* C2H4Ca2F2O6S2 (space group P21/c, #14): ML-r2SCAN+SOC valence spin splitting coefficient α 0.000 eV Å